Calculated results with some random noise added

| crystal | symmetry | case | method | remark | result |
|---|---|---|---|---|---|
| zinc-blende GaAs | - | complex of In in place of one Ga atom and N at an As site | approximate HSE06 | - | neutral complex dissociation energy -0.15 eV |
| bulk hexagonal BN | - | Al on B's site next to C on B's site | approximate HSE06 | - | transition level above valence band (0/-1) 5 eV |
| 4H-SiC | P63mc | complex of Cl occupying one C site and a vacant C site at nearest-neighbour separation | approximate HSE06 | Cl_C–v_C(0) has rearranged away from the named sites | binding energy (positive if they attract) (Cl_C(0) + v_C(0) → Cl_C–v_C(0)) 3.19 eV |
| monoclinic HfO2 | - | In-on-Hf substitution directly beside the La_Hf substitutional defect | approximate HSE06 | the host may rearrange around In_Hf–La_Hf(+1); a lower state of In_Hf–La_Hf(+1) may be missing; the host may rearrange around In_Hf(+1) | binding energy of the +1 complex 0.91 eV |
| diamond cubic Si | Fd-3m | Ga substituting for Si in the first coordination shell of C at an interstitial site | approximate HSE06 | the host may rearrange around Ga_Si–C_i(+1) | association energy for Ga_Si(-1) + C_i(+1) + h⁺ → Ga_Si–C_i(+1) 1.18 eV |
| bixbyite In2O3 | - | Si occupying one In site adjacent to a single Si atom replacing In | approximate HSE06 | - | +3/+2 charge-state transition energy above the VBM 0.57 eV |
| wurtzite GaN | P63mc | one Sc atom in place of a host Ga atom directly beside a vacancy left by a missing Ga atom | approximate HSE06 | Sc_Ga–v_Ga can rearrange into a lower defect | binding energy of the complex formed via Sc_Ga(0) + v_Ga(-3) → Sc_Ga–v_Ga(-3) 0.54 eV |
| hafnon, HfSiO4 | - | N-on-O substitution with N substituting for O as its nearest neighbour | approximate HSE06 | the host may rearrange around N_O–N_O(+3) | binding energy of the pair in charge state +3 3.91 eV |